Estimates, from a fitted model

Columns: ML-estimated volume per atom [Å³]; ML-estimated elastic modulus [GPa]; ML-estimated thermal conductivity k [W/(cm K)]
CoH10C10: 9.5 17 0.034
Al2B5F21: 11.8 45 0.047
Rh(RuSi3)4: 13.9 240 0.09
CaHgGeS4: 23 51 0.008
MgSc6S2: 21 100 0.056
BaZn2As2H2O9: 12.4 80 0.017
Sr4PO: 30 54 0.010
Sc2C3N6: 13.8 90 0.080